Estimated by a model fitted to DFT

Within surrogate r2SCAN, interstitial vanadium diffusion in indium phosphide InP (+2 charge state) is found to have a migration barrier of 1.4 eV.
Migration of the P_Ti–Va_Ti pair in hcp Ti (#194) was studied in ML-estimated r2SCAN, where its migration barrier equals 1.22 eV.
Interstitial Zn (Zn_i) diffusion in rutile O2Ti (#136) (neutral) was studied in ML-predicted r2SCAN, where its migration barrier equals 0.67 eV.
Migration of the Y_Cu–Va_Cu pair in Cu was studied in ML-predicted r2SCAN, where its migration barrier equals 0.99 eV.
Within ML-estimated r2SCAN, interstitial C (C_i) diffusion in rutile O2Sn (#136) (-2 charge state) is found to have a migration barrier of 1.75 eV.
Within surrogate r2SCAN, Sn migration by the interstitial mechanism in Al2O3 (C2/m) (θ-phase, charge +2) is found to have a migration barrier of 1.18 eV.
Within surrogate HSE06, C migration by the interstitial mechanism in Si2N2O (Cmc21) (orthorhombic, charge 0) is found to have a migration barrier of 2.09 eV.
Interstitial Co (Co_i) diffusion in zircon-type HfO4Si (#141) (+3 charge state) was studied in ML-estimated r2SCAN, where its migration barrier equals 1.1 eV.
Within estimated HSE06, interstitial Cu (Cu_i) diffusion in tetragonal OSn (#129) (+2 charge state) is found to have a migration barrier of 0.66 eV.
Ta migration by the interstitial mechanism in CdTe (F-43m) (zinc-blende, charge +5) was studied in ML-estimated r2SCAN, where its migration barrier equals 1.65 eV.
Within ML-predicted HSE06, interstitial Zr (Zr_i) diffusion in rhombohedral AlLaO3 (#167) (+2 charge state) is found to have a migration barrier of 1.98 eV.
Interstitial B (B_i) diffusion in gallium nitride GaN (-1 charge state) was studied in surrogate r2SCAN, where its migration barrier equals 1.8 eV.